Estimates, from a fitted model

# ML-estimated melting point [K]; ML-estimated volume modulus [GPa]; ML-estimated Debye temperature θ_D [K]; ML-estimated thermal conductivity [W/m·K]
Al2Pd: 1518, 120, 356, 100
LiH4F5: 313, 20, 360, 2.7
AsI3O: 438, 11, 119, 0.69
H2N: 254, 12, 340, 4.3
Cs2InTeI3Br6: 601, 10, 104, 0.28
RbSGeN: 1026, 40, 246, 2.5
Zn2Pb: 518, 49, 171, 30
Cu2CdSrS4: 1169, 60, 269, 1.2
Sn2Bi2Te4O: 857, 41, 158, 0.49
SeF4: 250, 11, 184, 1.3
Li2Ce: 668, 18, 193, 12
TeZn4Cl4S4: 813, 27, 223, 1.0
SmHg2: 1351, 66, 181, 15
AlGa2Rh3Se: 1448, 140, 325, 15
SrZnBr4: 814, 22, 162, 0.66
CuSr: 877, 24, 173, 50